# A fitted model's guesses for known or invented materials (not first-principles results)

- Mo17ReO36 [Amm2]: ML-r²SCAN+rVV10 shear modulus μ 119 GPa